Machine-learning estimates, not calculations

{"formula": "Sn(100)/VSi-terminated V₃Si(001) interface", "xc": "ML-predicted r²SCAN+rVV10", "remark": "this method has passed no lab check, and failed one on pairs that react", "work of separation [J/m²]": 2.41}
{"formula": "Fm3̄m CoSi₂(110)/Pmmm KAuO₂(011) interface", "xc": "ML-predicted r²SCAN+rVV10", "remark": "this method failed a lab check: work of separation", "work of separation [J/m²]": 1.92}
{"formula": "Pm3̄m TmTl(111)/R3̄c ScBO₃(101̄4) interface", "xc": "ML-predicted r²SCAN+rVV10", "remark": "this method failed a lab check: work of separation", "work of separation [J/m²]": 1.29}
{"formula": "Fm3̄m NdSe(100)/Cmcm BaZnOS(010) interface", "xc": "ML-predicted r²SCAN+rVV10", "remark": "this method failed a lab check: work of separation", "work of separation [J/m²]": 0.71}
{"formula": "Pm3̄m PrHg(100)/P4/mmm TiAl(110) interface", "xc": "ML-predicted r²SCAN+rVV10", "work of separation [J/m²]": 2.43}
{"formula": "Pm-3m TiRu(111) on I4/mmm WSi2(001)", "xc": "ML-predicted r²SCAN+rVV10", "work of separation [J/m²]": 5.05}
{"formula": "P4/mmm MnPt(001) on I4/mcm Zr2Si(211)", "xc": "ML-predicted r²SCAN+rVV10", "work of separation [J/m²]": 3.58}
{"formula": "F4̄3m GaAs(100)/I4/mmm K₂HgO₂(001) interface", "xc": "ML-predicted r²SCAN+rVV10", "work of separation [J/m²]": 0.64}
{"formula": "P21/m ZrSe3(001) on I-42d CuAlSe2(110)", "xc": "ML-predicted r²SCAN+rVV10", "work of separation [J/m²]": 0.39}
{"formula": "P6/mmm YCu₅(112̄1)/I4/mmm Mn₂Au(001) interface", "xc": "ML-predicted r²SCAN+rVV10", "work of separation [J/m²]": 2.66}
{"formula": "Pm3̄m RuAl(111)/Pm3̄m VTc(110) interface", "xc": "ML-predicted r²SCAN+rVV10", "work of separation [J/m²]": 4.99}
{"formula": "P6₃/mmc Nb₂GaC(0001)/Cmcm HfTe₅(010) interface", "xc": "ML-predicted r²SCAN+rVV10", "work of separation [J/m²]": 2.28}
{"formula": "I4/mcm Fe2B(101) on Pm-3m ZrRu(100)", "xc": "ML-predicted r²SCAN+rVV10", "work of separation [J/m²]": 4.54}
{"formula": "Fm3̄m TaC(100)/P3̄m1 SiTe₂(0001) interface", "xc": "ML-predicted r²SCAN+rVV10", "work of separation [J/m²]": 1.12}
{"formula": "P4/mmm NbIr(101) on R-3m B(10-11)", "xc": "ML-predicted r²SCAN+rVV10", "remark": "this method failed a lab check: work of separation", "work of separation [J/m²]": 4.35}
{"formula": "Au(001)/OsB₂(110) interface", "xc": "ML-predicted r²SCAN+rVV10", "remark": "this method has passed no lab check, and failed one on pairs that react", "work of separation [J/m²]": 2.78}
{"formula": "Cmcm CaPtO₃(110)/P4₂/mnm RuIn₃(101) interface", "xc": "ML-predicted r²SCAN+rVV10", "work of separation [J/m²]": 2.88}
{"formula": "Fm3̄m Al(111)/Pnma YScO₃(110) interface", "xc": "ML-predicted r²SCAN+rVV10", "remark": "this method failed a lab check: work of separation", "work of separation [J/m²]": 1.44}
{"formula": "Fd3̄m MgAl₂O₄(111)/Pbam Ca₂SnO₄(010) interface", "xc": "ML-predicted r²SCAN+rVV10", "work of separation [J/m²]": 2.88}
{"formula": "Pnma ThSe₂(100)/Pnma MgB₄(101) interface", "xc": "ML-predicted r²SCAN+rVV10", "work of separation [J/m²]": 1.63}
{"formula": "Pm3̄m Ba₃SnO(100)/Fm3̄m Al(111) interface", "xc": "ML-predicted r²SCAN+rVV10", "work of separation [J/m²]": 1.35}
{"formula": "P6̄2m Pd₂Si(112̄1)/Im3̄m V(110) interface", "xc": "ML-predicted r²SCAN+rVV10", "work of separation [J/m²]": 4.35}
{"formula": "Fd3̄m LaRu₂(110)/Pm3̄m HoTl(110) interface", "xc": "ML-predicted r²SCAN+rVV10", "work of separation [J/m²]": 3.1}
{"formula": "I4/mmm VNi₃(112)/I4̄2d CuAlS₂(101) interface", "xc": "ML-predicted r²SCAN+rVV10", "remark": "this method failed a lab check: work of separation", "work of separation [J/m²]": 1.98}
{"formula": "P4₂/mnm Ti₂N(111)/P6₃/mmc Ru(101̄0) interface", "xc": "ML-predicted r²SCAN+rVV10", "work of separation [J/m²]": 5.44}
{"formula": "P6/mmm YSi2(10-10) on P21/c Pt5Se4(001)", "xc": "ML-predicted r²SCAN+rVV10", "work of separation [J/m²]": 1.65}
{"formula": "Cmc2₁ BaMgF₄(010)/I4̄2m Cu₂CdGeSe₄(103) interface", "xc": "ML-predicted r²SCAN+rVV10", "work of separation [J/m²]": 0.26}
{"formula": "P6/mmm TaB₂(101̄1)/Im3̄m Nb(100) interface", "xc": "ML-predicted r²SCAN+rVV10", "work of separation [J/m²]": 4.01}
{"formula": "R3̄m Ti₅Al₂C₃(0001)/I4/mmm TiGa₃(112) interface", "xc": "ML-predicted r²SCAN+rVV10", "work of separation [J/m²]": 3.76}
{"formula": "R3̄m NaHoS₂(101̄1)/R3m GeTe(112̄0) interface", "xc": "ML-predicted r²SCAN+rVV10", "work of separation [J/m²]": 0.53}
{"formula": "P6/mmm NbAu2(10-10) on P213 RhSi(100)", "xc": "ML-predicted r²SCAN+rVV10", "work of separation [J/m²]": 4.01}
{"formula": "Fd3̄m LuRh₂(111)/Fd3̄m PrMg₂(111) interface", "xc": "ML-predicted r²SCAN+rVV10", "work of separation [J/m²]": 3.5}